Estimates for ideal, clean interfaces

formula & functional & remark & work of separation [J/m²] \\
\hline
TiSi(001) on a triclinic HfZrO4(101) [baddeleyite (-101)] substrate & surrogate r²SCAN+rVV10 & this method failed a lab check: work of separation & 1.5 \\